Machine-learning estimates for known or invented materials (not calculations)

BaRu2As2 (I4/mmm) | ML-r²SCAN | optical absorption per unit volume of a small spherical particle in water between 700 and 1350 nm 5.73 μm²/μm³
Al2RuH4 (Cmcm) | ML-r²SCAN | predicted slope of the minimum direct gap vs. ln(V/V0) -0.37 eV
Gd2RhSbO7 (Imma) | ML-r²SCAN | elastic modulus (E) 251 GPa
Rh2CuZn3 (P4/mmm) | ML-r²SCAN | shear sound velocity 2.71 km/s